Rough figures, taken from calculations and perturbed at random

| compound | symmetry | system | method | remark | result |
|---|---|---|---|---|---|
| ordered Hf0.5Zr0.5O2 | Pc, No. 7 | Sr-Y pair (Sr_Hf–Y_Hf), alloy with ordered site occupancy | approximate HSE06 | the host may rearrange around Sr_Hf–Y_Hf(+1) | E(0/+) - E_VBM 0.88 eV |
| α-Al2O3 | R-3c | C on O's site next to a vacancy of O | approximate HSE06 | C_O–v_O(+6) can rearrange into a lower defect; the host may rearrange around C_O–v_O(+6); C_O–v_O(+6) may not be converged; C_O–v_O(+5) can rearrange into a lower defect; C_O–v_O(+5) may not be converged | E(5+/6+) - E_VBM 1.18 eV |
| B1 MgO | - | B-Na pair (B_Mg–Na_Mg) | approximate HSE06 | - | E(2−/−) - E_VBM 6.7 eV |
| C | Fd-3m, No. 227 | O-O pair (O_C–O_C) | approximate HSE06 | - | E(2−/−) - E_VBM 4.66 eV |
| hexagonal La2O3 | P-3m1 | Hf on La's site next to Hf on La's site | approximate HSE06 | - | E(2−/0) - E_VBM 5.08 eV |
| HfO4Si | I41/amd, No. 141 | N-vacancy pair (N_O–V_O) | approximate HSE06 | the host may rearrange around N_O–v_O(+6); N_O–v_O(+6) may not be converged | E(3+/6+) - E_VBM 0.45 eV |
| monoclinic ZrO2 | P21/c | Ga on Zr's site next to Nb on Zr's site | approximate HSE06 | - | E(2−/−) - E_VBM 5.34 eV |
| c-Si | - | In-Te pair (In_Si–Te_Si) | approximate HSE06 | - | E(0/+) - E_VBM 0.72 eV |
| monoclinic HfO2 | - | S-for-O substitution (S_O) | approximate HSE06 | - | E(0/2+) - E_VBM 2.39 eV |
| 2H-S2W | - | Re-for-W substitution (Re_W) | approximate HSE06 | the donor level of Re_W is probably too deep | E(0/+) - E_VBM 1.27 eV |
| β-N4Si3 | - | P-for-Si substitution (P_Si) | approximate HSE06 | some electrons of P_Si(-3) may be the host's own | E(3−/−) - E_VBM 5.25 eV |
| rutile O2Sn | - | Al-Nb pair (Al_Sn–Nb_Sn) | approximate HSE06 | - | E(0/+) - E_VBM 0.47 eV |